Machine-learning estimates, not calculations

| formula | method | remark | result |
|---|---|---|---|
| AuZn(100) (Pm-3m)/CoSn2(110) (I4/mcm) interface | ML-predicted r2SCAN+rVV10 | - | ideal work of separation (W_sep) 2.25 J/m² |
| Fm-3m Ni(100) on P63/mcm Hf5Si3(10-10) | ML-predicted r2SCAN+rVV10 | - | ideal work of separation (W_sep) 4.86 J/m² |
| Hf(10-11) (P63/mmc)/Ag2SO4(011) (Fddd) interface | ML-predicted r2SCAN+rVV10 | this method failed a lab check: work of separation | ideal work of separation (W_sep) 2.93 J/m² |
| MnPt(001) (P4/mmm)/CoPt(100) (P4/mmm) interface | ML-predicted r2SCAN+rVV10 | - | ideal work of separation (W_sep) 4.58 J/m² |
| Ag(110) (Fm-3m)/NbSb2(20-1) (C2/m) interface | ML-predicted r2SCAN+rVV10 | - | ideal work of separation (W_sep) 1.59 J/m² |
| Bi2O2Se(112) (I4/mmm)/BaTiO3(100) (P4mm) interface | ML-predicted r2SCAN+rVV10 | - | ideal work of separation (W_sep) 0.77 J/m² |
| I4/mmm Mn2Au(001) on I41/a SrMoO4(001) | ML-predicted r2SCAN+rVV10 | this method failed a lab check: work of separation | ideal work of separation (W_sep) 1.16 J/m² |
| AgYTe2(001) (P-421m)/BaS3(001) (P-421m) interface | ML-predicted r2SCAN+rVV10 | - | ideal work of separation (W_sep) 0.87 J/m² |
| TaS3(10-1) (P21/m)/Pb(100) (Fm-3m) interface | ML-predicted r2SCAN+rVV10 | - | ideal work of separation (W_sep) 0.42 J/m² |
| Cd(0001) on CaF2(110) (fluorite structure) | ML-predicted r2SCAN+rVV10 | this method failed a lab check: a work of adhesion's change between two substrates | separation work 0.39 J/m² |
| P42/mnm MoO2(101) on Pmc21 InGaN2(010) [wurtzite (10-10)] | ML-predicted r2SCAN+rVV10 | this method failed a lab check: work of separation | ideal work of separation (W_sep) 1.42 J/m² |
| Mo3Si(110) (Pm-3n)/SiO2(01-11) (P3221) interface | ML-predicted r2SCAN+rVV10 | this method failed a lab check: work of separation | ideal work of separation (W_sep) 2.62 J/m² |